amorphous Ge48Ag20Te27Se5 by ML-r²SCAN+rVV10 (remark: a learned potential made the glass) => gravimetric density 6.18 g/cm3
(001)-oriented monoclinic BiSSe surface [C2/m], from the bulk band edges by ML-HSE06 => valence band maximum below the vacuum level 5.13 eV
TiN(001) coating on VN(001) (rock salt structure) by ML-r²SCAN+rVV10 (remark: this method failed a lab check) => interface separation energy 1.30 J/m^2
ErSb on InAlP2(001) by ML-r2SCAN => interfacial energy σ 0.06 J/m^2
triclinic TlLaN₂ [P1̄] by ML-GW (G₀W₀@r²SCAN) => estimated band-gap energy 1.38 eV
monoclinic RuAg₂Ga₆Zn₃ [Cc] by ML-r2SCAN => heat of formation -0.06 eV per atom
hexagonal InSe [P6₃/mmc], indium vacancy (VIn) by ML-r²SCAN+rVV10 with HSE06 band edges (remark: further charges may be stable) => transition level ε(0/1-) measured from the VBM 0.08 eV
hexagonal Al₉Ti₆LaSn₂ [P6/mmm] by ML-r2SCAN => resistivity ρ at 300 K 39.6 μΩ-cm
monoclinic C₅H₅ClCuI₂O₃ [C2/c] by ML-r²SCAN+rVV10 (remark: without LO-TO splitting) => highest-frequency Γ mode without LO–TO splitting 3307 cm⁻¹
BaHf0.75Ti0.25O3/PbHf0.5Ti0.5O3 on NdGaO3(001) by an ML model of a dielectric-dependent hybrid + spin-orbit coupling (remark: this method failed a lab check) => CBM of the second layer relative to the first layer -0.23 eV
(130)-oriented orthorhombic GaZr₃N surface [Cmcm] by ML-RPBE => E_ads(H) from RPBE -1.17 eV
Ru(0001) coating on LaAlO₃(101̄4) (rhombohedral perovskite structure) by ML-r²SCAN+rVV10 with HSE06 band edges => barrier height Φ_Bn 1.75 eV
orthorhombic Sr₂SiSe₄ [Ama2], bismuth on the selenium site (BiSe) by ML-HSE06 (remark: further charges may be stable) => transition level ε(0/1-) measured from the VBM 1.81 eV
cubic Ca₃SnO(110)/cubic CdTe(100) heterojunction by ML-r²SCAN+rVV10 with HSE06 band edges => VBM of the film relative to the substrate 1.71 eV
LiAg2AlF6 [Fm-3m] by ML-r2SCAN => heat of formation -2.66 eV per atom
monoclinic In₂Ge₂O₇ [C2/m], neutral oxygen vacancy (VO), O-rich limit by ML-r2SCAN => formation energy E_f 3.28 eV